Approximate values from a learned model for known or invented materials.

With ML-DFT-r2SCAN, we obtain for the (001) surface of FeCoNi (space group Fmmm) a work function Φ of 4.81 eV. With ML-r2SCAN+rVV10, we obtain for a (101̄)-oriented Cu₂Hg₂SnO₅ surface (space group P1̄) an ionization potential (IP) of 5.38 eV. With ML-DFT-r2SCAN, we obtain for the Ba–Eu exchange defect in Ba₂EuNbO₆ (space group C2/m) (charge: 0) a site-exchange energy for two neighboring atoms of 2.42 eV. With ML-DFT-r2SCAN, we obtain for a (0001)-oriented Cu₂₉O₁₆ surface (space group R3̄m) a work function Φ of 5.70 eV. With ML-r2SCAN+rVV10, we obtain for 1L ZrS₃/MoSi₂(110) a W_ad (unrelaxed) of 1.48 J/m². Calculations on Hf₂Sc₉WN₁₂ (space group I4/mmm) with ML-DFT-r2SCAN yield an electron-phonon resistivity at 300 K of 31.8 micro-ohm cm. With ML-r2SCAN+rVV10, we obtain for P6/mmm YCo5(0001) on Imma BaAg2(011) (remark: this method failed a lab check) a W_sep of 2.10 J/m². Calculations on Zn3Ni4Sb2O12 (space group C2/c) with ML-r2SCAN+U yield an enthalpy of formation of -1.55 eV per atom. Calculations on Be₂PoTe (space group R3m) with ML-r2SCAN+rVV10 yield a predicted bandgap of 1.90 eV. With ML-DFT-r2SCAN, we obtain for In3TaO7 (space group P-1) an ε_∞ (r2SCAN) of 4.71. With ML-DFT-r2SCAN, we obtain for Li₃Ir₂H₉ (space group P6₃/mmc) a predicted bandgap of 2.25 eV. With ML-DFT-r2SCAN, we obtain for Zn₂Pt₅ (space group C2/c) a plasma frequency ω_p of 3.31 eV. Calculations on Cs4KLiGa2F12 (space group R-3m) with ML-DFT-r2SCAN yield an ion-clamped dielectric constant of 2.19. Calculations on the layered LiNbO₂(0001)/β-Lu₂Si₂O₇(010) interface, coincidence cell 3 with ML-r2SCAN+rVV10 (remark: this method failed a lab check) yield a W_sep of 2.16 J/m². With ML-DFT-r2SCAN, we obtain for a neutral O vacancy in Mg3(AsO4)2 (space group P21/c) (O-rich) a defect formation enthalpy ΔH_f of 2.70 eV. Calculations on amorphous Ge₁₇.₇Al₈.₇Si₄.₅Sn₃.₈O₆₅.₂ with ML-r2SCAN+rVV10 (remark: a learned potential made the glass) yield a density of 3.81 g/cm³.